Estimates, from a fitted model

# ML-estimated lattice constant a [Å]; ML-estimated Debye temperature [K]
hexagonal Nb21K5S23 (P63/m) 9.79 281
cubic Fe0.95Hf0.05 (Im-3m) 7.26 439
BaGe3.09Au0.91 (I4mm) 4.636 268
rhombohedral ordered Na1.5Rb1.5WO3F3 (R-3) 6.54 265
cubic Zn2Er (Fd-3m) 6.163 273
Ba3.9Sr0.1As2O (I4/mmm) 5.039 194
Pb2V11 (Pm-3) 6.46 360
TmFe8.4B3.6 (I4/mmm) 8.04 502
cubic Ir2Hf4N (Fd-3m) 11.63 248
Ba2LuTaO6 (Fm-3m) 8.49 421
cubic Ni3CO (Pm-3m) 3.762 373
cubic InAg2Hf (Fm-3m) 6.77 209
cubic HgTe0.95O0.05 (F-43m) 6.73 135
cubic Zr2SiIr6 (Fm-3m) 7.62 320
hexagonal SnAgMn (P63/mmc) 5.208 208
PrPd2B2 (I4/mmm) 4.260 296